# Estimates from a network trained on simulations (not simulated directly)

Calculations on amorphous Hf85Mg13Ca2 oxide with ML-DFT (r2SCAN) (remark: a learned potential made the glass) yield a static dielectric constant of 18.4.
Calculations on a-Se69Zn19Zr12 with ML-DFT (r2SCAN) (remark: a learned potential made the glass) yield a static dielectric constant of 14.1.
Calculations on amorphous Si52Al29Y19 oxynitride with 25% N with ML-DFT (r2SCAN) (remark: a learned potential made the glass) yield a static dielectric constant of 9.1.
Calculations on amorphous La82Al18 oxide with ML-DFT (r2SCAN) (remark: a learned potential made the glass) yield a static dielectric constant of 23.9.